Rough figures, taken from calculations and perturbed at random

monoclinic zirconia [#14], F–F complex (F_O–F_i) by approximate HSE06 hybrid DFT (remark: F_O–F_i can rearrange into a lower defect) -> transition level below conduction band (0/-1) 0.11 eV
HZO [#7], Sc–Sr complex (ScHf–SrHf), compositionally ordered alloy by approximate HSE06 hybrid DFT -> binding energy (positive if they attract) (Sc_Hf(-1) + Sr_Hf(0) → Sc_Hf–Sr_Hf(-1)) 0.74 eV
ferroelectric orthorhombic hafnium oxide, C–F complex (CO–FO) by approximate HSE06 hybrid DFT -> transition level above valence band (+2/+1) 2.92 eV
theta-Al2O3 [C2/m], Mg on Al's site next to a vacancy of Al by approximate HSE06 hybrid DFT (remark: Mg_Al–v_Al(-3) may not be converged; Mg_Al–v_Al(-4) may not be converged; Mg_Al–v_Al can rearrange into a lower defect) -> transition level below conduction band (-3/-4) 3.88 eV
cubic yttrium oxide [#206], Zr–vacancy complex (ZrY–VO) by approximate HSE06 hybrid DFT -> transition level above valence band (+1/0) 4.92 eV
wurtzite gallium nitride [#186], Sc–N complex (Sc_Ga–N_i) by approximate HSE06 hybrid DFT -> binding energy (positive if they attract) (Sc_Ga(0) + N_i(+1) → Sc_Ga–N_i(+1)) 0.13 eV
4H-SiC [P63mc], B on Si's site next to a vacancy of C by approximate HSE06 hybrid DFT -> transition level above valence band (0/-1) 2.59 eV
alpha-quartz germanium dioxide, P–Y complex (PGe–YGe) by approximate HSE06 hybrid DFT (remark: Y_Ge can rearrange into a lower defect) -> binding energy (positive if they attract) (between neutral defects) 5.57 eV
diamond (carbon), Mg–O complex (MgC–OC) by approximate HSE06 hybrid DFT -> binding energy (positive if they attract) (Fermi level at mid-gap) 5.25 eV
diamond cubic silicon [#227], Bi–N complex (BiSi–NSi) by approximate HSE06 hybrid DFT -> binding energy (positive if they attract) (between neutral defects) 2.31 eV
zircon-type ZrSiO4, N–vacancy complex (NO–VO) by approximate HSE06 hybrid DFT (remark: N_O–v_O(+1) has rearranged away from the named sites) -> transition level below conduction band (+1/-1) 1.82 eV
zincblende aluminum arsenide, diffusion of interstitial Ar, net charge 0 by approximate r2SCAN meta-GGA -> migration barrier (in all three dimensions) 1.81 eV